At the ML-r2SCAN level, the (001) MoO3 surface [P2_1/c] shows a valence band maximum below the vacuum level of 8.06 eV.
According to ML-r2SCAN, the (22-1) LaMgAlGeO6 surface [P2_1/c] has a valence band maximum below the vacuum level of 6.48 eV.
At the ML-r2SCAN level, the (310) Mg2BeN2 surface [I4/m] shows a valence band maximum below the vacuum level of 4.00 eV.
According to ML-r2SCAN, the (201) La8Sc7GaO24 surface [P-1] has a valence band maximum below the vacuum level of 6.05 eV.
At the ML-r2SCAN+rVV10 level, the (201) Ni2PdO4 surface [Cmmm] shows a valence band maximum below the vacuum level of 5.83 eV.
At the ML-r2SCAN level, the (110) RbTm2CuTe4 surface [P2_1] (remark: 4f levels left out) shows a valence band maximum below the vacuum level of 4.35 eV.
According to ML-r2SCAN, the (10-1) Li3Al2Ag6P13 surface [C2/c] has a valence band maximum below the vacuum level of 4.64 eV.
At the ML-r2SCAN level, the (001) AgGeO3Cl surface [C2/m] shows a valence band maximum below the vacuum level of 7.52 eV.
According to ML-r2SCAN, the (110) Ba4BiSbO surface [P1] has a valence band maximum below the vacuum level of 2.50 eV.
According to ML-r2SCAN, the (0001) BaBi2O6 surface [P-31m] has a valence band maximum below the vacuum level of 5.22 eV.
At the ML-r2SCAN+U level, the (0001) surface of Ga3CrO6 [P-31c] shows a valence band maximum below the vacuum level of 6.14 eV.
At the ML-r2SCAN level, the (01-13) Ge2Si5As surface [P-3m1] shows a valence band maximum below the vacuum level of 5.00 eV.